Output of a DFT surrogate (not first-principles results):

formula & symmetry & method & elastic shear modulus [GPa] \\
\hline
YS(SH) & Pc & ML-r²SCAN+U & 22 \\
Ba2AuAl & Immm & ML-r²SCAN+rVV10 & 8 \\